Estimates, from a fitted model

Each compound, then its ML-estimated energy gap [eV]
K$_{0.5}$Cs$_{0.5}$BaCO$_3$F | 6.2
monoclinic W$_{0.2}$Mo$_{0.8}$O$_2$ [P2$_1$/c] | 0.9
Zn$_{0.02}$Ga$_{0.98}$P$_{0.99}$Se$_{0.01}$ | 2.3
Be$_4$Pb$_3$Se$_2$S$_8$ | 1.6
RbTlS$_2$ | 2.2
Na$_3$CsSm$_2$Se$_5$ | 2.3
PRb3Se11Ta2 | 1.6
In0.2Ga0.8As0.77P0.23 | 1.5